These calculated values have been blurred a little, so none is exact

approximate HSE06 gives the nearest-neighbour configuration of the Al-on-Zr substitution and Y substituting for Hf in Hf0.5Zr0.5O2 in hafnia's polar orthorhombic form, with Hf and Zr in alternate (001) planes (remark: the host may rearrange around Al_Zr–Y_Hf(+1); the host may rearrange around Al_Zr(+1)) an energy gain upon Al_Zr(+1) + Y_Hf(0) → Al_Zr–Y_Hf(+1) of 1.08 eV.
approximate HSE06 predicts that B on N's site next to a vacancy of N in hexagonal BN has a binding energy (attraction positive) for B_N(0) + v_N(+1) → B_N–v_N(+1) of 1.21 eV.
approximate HSE06 gives interstitial H next to interstitial H in MgO [Fm-3m] a charge-conserving binding energy for H_i(-1) + H_i(+1) → H_i–H_i(0) of 2.29 eV.
approximate HSE06 gives the Pt_Si-Na_i complex in diamond cubic Si a binding energy for all-neutral constituents of 0.83 eV.